Estimates for ideal, clean interfaces

Task: estimate the ML-predicted r2SCAN+rVV10 result for TiN(001) bonded to rock salt-structured HfC(110) (remark: this method has passed no lab check, and failed one on pairs that react).
Answer: work of separation 2.88 J/m²

Task: estimate the ML-predicted r2SCAN+rVV10 result for rhombohedral NiS(11-20) on top of TiSi2(111) (Fddd).
Answer: work of separation 1.96 J/m²

Task: estimate the ML-predicted r2SCAN+rVV10 result for P63/mmc PtSb(10-11) on Fm-3m LaH2(111).
Answer: work of separation 2.25 J/m²

Q: What does ML-predicted r2SCAN+rVV10 give for Re(0001) bonded to TaN(10−11) (ε-TaN type) (remark: this method has passed no lab check, and failed one on pairs that react)?
A: The work of separation is 3.81 J/m².